Estimates, from a fitted model

compound | ML-estimated formation enthalpy [eV/atom]
Nd2O2Nb2: -1.94
YbNi4: -0.29
Cs3Au3IBr12Cl3: -0.81
Ge3Ni2: -0.25
HoSb5O14: -1.90
ScTi2FeAg: -0.19
FeNiO2: -1.37
I4/mmm CeTiMn11: -0.12